Estimated by a model fitted to DFT

{"compound": "Ge", "system": "+1 state of Mn_i, diamond-cubic", "method": "ML-estimated r2SCAN", "migration barrier [eV]": 0.34}
{"compound": "LiTaO3", "space_group": "R3c", "system": "interstitial Au in the +3 charge state, rhombohedral", "method": "ML-predicted r2SCAN", "hopping barrier for long-range diffusion [eV]": 2.15}
{"compound": "HfO2", "system": "Fe interstitial, q = +2, polar orthorhombic", "method": "ML-predicted r2SCAN", "migration barrier [eV]": 2.66}
{"compound": "4H-SiC", "system": "W_Si–V_Si complex in charge state -2", "method": "surrogate HSE06", "migration energy [eV]": 4.15}
{"compound": "ZnTe", "system": "I on Te moving with a neighbouring V_Te carrying total charge +2, zinc-blende", "method": "ML-estimated r2SCAN", "migration enthalpy [eV]": 1.78}
{"compound": "SnO2", "space_group": "P42/mnm", "system": "interstitial Ge diffusion, rutile, charge +4", "method": "ML-predicted r2SCAN", "energy barrier for diffusion (excluding formation) [eV]": 0.44}
{"compound": "AlN", "system": "Sb_Al + V_Al complex [-3], wurtzite", "method": "estimated r2SCAN", "migration energy [eV]": 2.79}
{"compound": "cuprite Cu2O", "system": "interstitial Ga atoms [+3]", "method": "surrogate HSE06", "activation energy for migration [eV]": 0.52}
{"compound": "Y3Al5O12", "space_group": "Ia-3d", "system": "Br atom at an interstitial site carrying total charge +1, garnet", "method": "surrogate HSE06", "migration barrier [eV]": 1.13}
{"compound": "TiO2", "system": "Zn(i)(0), rutile", "method": "estimated HSE06", "migration enthalpy [eV]": 0.66}
{"compound": "CdTe", "space_group": "F-43m", "system": "migration of interstitial Mn, zinc-blende, charge +2", "method": "surrogate r2SCAN", "migration barrier [eV]": 0.67}
{"compound": "TaN", "space_group": "P-6m2", "system": "Zr hopping via vacancies, WC-type, on N's site, paired with a vacancy of N", "method": "surrogate r2SCAN", "migration barrier [eV]": 4.87}